# Estimates from a network trained on simulations for real and hypothetical materials (not first-principles results)

We ran ML-r2SCAN+rVV10 on Fm-3m Co(100)/P41212 SiO2(101) (remark: this method failed a lab check) and found that its work of separation is 2.18 J/m².
We ran ML-r2SCAN+rVV10 on F-43m ZnTe(100)/I41/amd ZrSiO4(100) (remark: this method failed a lab check) and found that its work of separation is 0.52 J/m².